Estimates for ideal, clean interfaces

surrogate r2SCAN+rVV10 gives Ce(111) on B-ended HfB2(0001) (aluminium diboride structure) (remark: this method has passed no lab check, and failed one on pairs that react) a work of separation of 5.69 J/m².

surrogate r2SCAN+rVV10 predicts that the Pm-3m CuAu3(110)/P4/nmm PrOI(001) interface (remark: this method failed a lab check: work of separation) has a work of separation of 0.44 J/m².

surrogate r2SCAN+rVV10 predicts that C2/m Pt3Si(11-1) on P-3m1 La2O2S(0001) (remark: this method failed a lab check: work of separation) has a work of separation of 1.28 J/m².

surrogate r2SCAN+rVV10 predicts that the I4/mmm Gd2BiO2(103)/P6_3/mmc Tc(10-10) interface has a work of separation of 2.54 J/m².

surrogate r2SCAN+rVV10 predicts that the P6_3/mmc Os(0001)/P4_2/mnm TaO2(110) interface has a work of separation of 2.42 J/m².

surrogate r2SCAN+rVV10 predicts that the I4/mmm Pt2Si(101)/R-3m KLuS2(0001) interface (remark: this method failed a lab check: work of separation) has a work of separation of 0.56 J/m².

surrogate r2SCAN+rVV10 predicts that the I222 Ag2BaSnS4(001)/F-43m CuI(110) interface has a work of separation of 0.37 J/m².

surrogate r2SCAN+rVV10 gives the P-62m Pd2Si(10-10)/Cmcm SrSn(001) interface a work of separation of 1.86 J/m².

surrogate r2SCAN+rVV10 gives the C2/c LaNbO4(010)/R-3m RbTmS2(10-14) interface a work of separation of 0.63 J/m².

surrogate r2SCAN+rVV10 predicts that the Pm-3m ErMg(111)/Pm-3m Fe4N(100) interface has a work of separation of 3.11 J/m².

surrogate r2SCAN+rVV10 predicts that the Pbcn FeAl3Si2(001)/P4/mmm TaRu(101) interface has a work of separation of 3.83 J/m².

surrogate r2SCAN+rVV10 gives the C2/m Ni3Sn4(20-1)/P-3m1 La2O2S(0001) interface (remark: this method failed a lab check: work of separation) a work of separation of 0.85 J/m².